Estimates, from a fitted model

Each compound, then its ML-estimated shear modulus [GPa]
SrCs₄SO₆ | 13.4
Ti₂CaS | 47.0
Eu₂MgN₂ | 48.8
Ba₅Pt₂O₉ | 38.0
Mg₃ScP₃ | 43.3
F | 3.52
MoTaV | 68
Dy₃Al | 27.0
TiSn₂ | 55
La₂Al₁₇ [R3̄m] | 45.5
Ta2MnN | 120
SrCBr₃ | 9.6
Co₃Fe₂(SiO₄)₃ | 76
AlH₂ | 15.8
Cr₂O | 90
TaPSe₂S₈ | 8.9
NbAsO₄ | 35.9
Pt4Ni | 82
Tb0.03Hf0.97Co | 63
Rb₂Ba₄V₈CoO₂₆ | 22.8
YTa2C | 68
K₄MnF₆ | 19.3
Nd₂Cu₂GeO₇ | 61
Ba₁.₉₅Sr₀.₀₅La₂NiTe₂O₁₂ [R3̄] | 56